# Values estimated by a neural network for known or invented materials

1. scandium niobium ruthenium boride ScNb2Ru5B2 in #65: ML-r²SCAN magnitude of the spin polarisation of the Fermi-level density of states 5.1 %
2. MgMnAu4 in Cm: ML-r²SCAN magnitude of the spin polarisation of the Fermi-level density of states 0.5 %
3. Mg3NiLiN4 in P21/c: ML-r²SCAN magnitude of the spin polarisation of the Fermi-level density of states 10.7 %
4. BiMoPt4W6Au in #12: ML-r²SCAN magnitude of the spin polarisation of the Fermi-level density of states 2.2 %